Surrogate-model predictions for materials that may not exist (not simulated directly):

We ran ML-DFT-r2SCAN on Sr₂InNbO₆ (Fm-3m) and found that its bulk modulus is 162 GPa.